Machine-learning estimates, not calculations

{"compound": "Pm-3m TlBr(110) with a P63/mcm Hf5Ge3(10-10) overlayer", "method": "ML-r²SCAN+rVV10", "remark": "this method failed a lab check: work of separation", "work of separation [J/m²]": 1.48}
{"compound": "Fm-3m SrCl2(111) with a Fm-3m PbSe(111) overlayer", "method": "ML-r²SCAN+rVV10", "work of separation [J/m²]": 0.18}
{"compound": "I4/mmm TiH2(101) with a P21/c Pd7Se2(001) overlayer", "method": "ML-r²SCAN+rVV10", "work of separation [J/m²]": 2.16}
{"compound": "La(001) on Y-ended YB2(11−21) (aluminium diboride structure)", "method": "ML-r²SCAN+rVV10", "remark": "this method has passed no lab check, and failed one on pairs that react", "work of separation [J/m²]": 1.72}
{"compound": "F-43m AlP(111)A with a R-3m YOF(0001) overlayer", "method": "ML-r²SCAN+rVV10", "work of separation [J/m²]": 1.16}
{"compound": "P-43n Ag3PO4(110) with a P-6m2 WC(10-10) overlayer", "method": "ML-r²SCAN+rVV10", "remark": "this method failed a lab check: work of separation", "work of separation [J/m²]": 1.51}
{"compound": "Cmc21 WP2(010) with a P-6m2 ZrTe(10-11) overlayer", "method": "ML-r²SCAN+rVV10", "work of separation [J/m²]": 2.71}
{"compound": "F-43m ZnS(110) with a R-3 BiI3(01-12) overlayer", "method": "ML-r²SCAN+rVV10", "work of separation [J/m²]": 0.23}
{"compound": "Pnma Cr3C2(101) with a Pm-3m YB6(110) overlayer", "method": "ML-r²SCAN+rVV10", "work of separation [J/m²]": 4.09}
{"compound": "Pm-3m Ba3SnO(100) on Pmc21 AlInN2(010) [wurtzite (10-10)]", "method": "ML-r²SCAN+rVV10", "remark": "this method failed a lab check: work of separation", "work of separation [J/m²]": 2.02}
{"compound": "Fm-3m ZrB12(111) with a R-3m Bi(0001) overlayer", "method": "ML-r²SCAN+rVV10", "work of separation [J/m²]": 1.16}
{"compound": "R-3 La4Ti3O12(01-12) with a P6/mmm LaZn5(0001) overlayer", "method": "ML-r²SCAN+rVV10", "remark": "this method failed a lab check: work of separation", "work of separation [J/m²]": 1.46}
{"compound": "I41/amd ThCl4(101) with a Fm-3m Cu(110) overlayer", "method": "ML-r²SCAN+rVV10", "remark": "this method failed a lab check: work of separation", "work of separation [J/m²]": 0.54}
{"compound": "I41/amd SrCu2O2(100) with a R-3m B6O(01-12) overlayer", "method": "ML-r²SCAN+rVV10", "work of separation [J/m²]": 2.52}
{"compound": "Pm-3m ScPd3(111) with a Pmmn Cu3Sn(100) overlayer", "method": "ML-r²SCAN+rVV10", "work of separation [J/m²]": 3.29}
{"compound": "R-3m KYS2(0001) with a P63/mcm Zr5Ge3(0001) overlayer", "method": "ML-r²SCAN+rVV10", "remark": "this method failed a lab check: work of separation", "work of separation [J/m²]": 0.98}
{"compound": "P21/m PbTi3O7(001) with a Fm-3m DyH2(111) overlayer", "method": "ML-r²SCAN+rVV10", "remark": "this method failed a lab check: work of separation", "work of separation [J/m²]": 2.19}
{"compound": "P4/nmm WO3(001) with a Fm-3m ScS(100) overlayer", "method": "ML-r²SCAN+rVV10", "remark": "this method failed a lab check: work of separation", "work of separation [J/m²]": 1.42}
{"compound": "Pnma Ir2Si(001) on P-43m Cu3NbSe4(100)", "method": "ML-r²SCAN+rVV10", "remark": "this method failed a lab check: work of separation", "work of separation [J/m²]": 1.18}
{"compound": "R-3m KLaS2(0001) with a P21/m Ir4Si5(001) overlayer", "method": "ML-r²SCAN+rVV10", "remark": "this method failed a lab check: work of separation", "work of separation [J/m²]": 0.36}
{"compound": "Fm-3m ZrN(100) with a P42/nmc Nb4O5(100) overlayer", "method": "ML-r²SCAN+rVV10", "work of separation [J/m²]": 3.2}
{"compound": "Zn(0001)/CrB-structured NbB(010) interface", "method": "ML-r²SCAN+rVV10", "remark": "this method has passed no lab check, and failed one on pairs that react", "work of separation [J/m²]": 3.2}
{"compound": "I4122 CdAs2(100) with a Fddd TiSi2(111) overlayer", "method": "ML-r²SCAN+rVV10", "remark": "this method failed a lab check: work of separation", "work of separation [J/m²]": 0.95}
{"compound": "Cmcm TiSi2(001) with a P6/mmm NbB2(10-11) overlayer", "method": "ML-r²SCAN+rVV10", "work of separation [J/m²]": 2.59}